Estimates, from a fitted model

# ML-estimated Vickers hardness [GPa]; ML-estimated bulk modulus [gigapascals]
Nb3Fe4Ta7: 10.8 222
Mn2Ti17: 3.56 108
Ta0.92Ti0.08C: 28.2 341
TmAg9Te6: 0.76 51
Sc2BPt5S: 5.4 185
Ti2BIr4Au2: 7.8 264
Pb0.97Fe0.07Nb1.93Te0.03Ta0.01O6: 4.49 116
orthorhombic SrHoAgS3 (space group Cmcm, No. 63): 2.23 60